TaNi2Si (Fm-3m); ML-r2SCAN meta-GGA; ΔH_f -0.33 eV/atom
Immm Ti3B4(001) on R-3m CdCl2(0001); ML-r2SCAN+rVV10 with HSE06 band edges (remark: this method failed a lab check); n-type SBH 0.24 eV
Ag (001) on InTaO4 (−111) (wolframite structure); ML-r2SCAN+rVV10 with HSE06 band edges; n-type SBH 2.05 eV
Cs2AgIr2RuSe6O24 (Pmn21); ML-r2SCAN and HSE06; ε_s 7.8
strontium sulphate (P-6); ML-r2SCAN meta-GGA; electronic part of the relative permittivity at the r²SCAN level 2.47
Ba2TeS (P63/mmc); ML-r2SCAN meta-GGA; estimated band-gap energy 1.93 eV
Sr2PaP3 (Fddd); ML-r2SCAN and r2SCAN+rVV10; ε_s 25.8
Y3CoO6 (R-3); ML-r2SCAN meta-GGA; average electron effective mass 9.1 m_e
GeTa4Ru5 (P3m1); ML-r2SCAN, from the Fermi surface; average plasma frequency 2.92 eV
Al0.125Ga0.875As/In0.0625Al0.8125Ga0.125As0.625Sb0.375 on InP(001); ML-HSE06 + spin-orbit coupling (remark: this method failed a lab check); valence band discontinuity ΔE_v (positive if higher in Al0.125Ga0.875As) 0.13 eV
Ni2SnO4 (Imma), tin–nickel anti-site defect pair, charge: 0; ML-r2SCAN meta-GGA; antisite pair formation energy (nearby sites) 1.02 eV
dinickel phosphide (P-62m); ML-r2SCAN meta-GGA; bulk modulus K 207 GPa
CuBSe2 (I-42d), As substituting for Se; ML-r2SCAN with HSE06 band edges (remark: further charges may be stable); E(0/-) - E_VBM 0.74 eV
Si0.69Sr0.31O1.05N0.43 glass; an ML model of a learned potential; mass per unit volume 3.26 g/cm^3
(0001)-oriented Mg2Co2Ta2O9 surface (P-3c1); ML-r2SCAN+U; E_vac − E_VBM 5.12 eV
CsLuO2 (R-3m), interstitial Cs, in the growth that favours it most; ML-r2SCAN with HSE06 band edges (remark: further charges may be stable); ΔH_f (E_F = E_VBM + E_g/2) 5.21 eV